These calculated values have been blurred a little, so none is exact.

The approximate r2SCAN prediction for the ΔG<sub>seg</sub> at grain boundaries of B solute in Ag at 900 K is -0.5 eV.
For reference, the approximate r2SCAN ΔG<sub>seg</sub> at grain boundaries for Br solute in Au at 600 K is about -0.4 eV.
In approximate r2SCAN, the ΔG<sub>seg</sub> at grain boundaries associated with Sb solute in Ta at 750 K is about -0.72 eV.
Approximate r2SCAN predicts the ΔG<sub>seg</sub> at grain boundaries for Cu solute in Pd at 750 K to be about -0.15 eV.
As for Cu solute in Ru at 700 K, the ΔG<sub>seg</sub> at grain boundaries with approximate r2SCAN comes out at -0.19 eV.
According to approximate r2SCAN, the ΔG<sub>seg</sub> at grain boundaries for Ir in Ti at 550 K equals -0.61 eV.
According to approximate r2SCAN, the ΔG<sub>seg</sub> at grain boundaries for Cl solute in Ir at 550 K equals about -1.8 eV.
With exchange and correlation described by approximate r2SCAN, the ΔG<sub>seg</sub> at grain boundaries for N solute in Pt at 800 K is 0.0 eV.
Result for Co solute in Ru at 700 K, approximate r2SCAN level, ΔG<sub>seg</sub> at grain boundaries: -0.31 eV.
The approximate r2SCAN functional places the ΔG<sub>seg</sub> at grain boundaries for N solute in Au at 650 K at about -0.3 eV.
Approximate r2SCAN puts the ΔG<sub>seg</sub> at grain boundaries for Ga solute in Co at 750 K at -0.25 eV.
Note on Rh solute in Ni at 850 K: ΔG<sub>seg</sub> at grain boundaries with approximate r2SCAN is -0.2 eV.
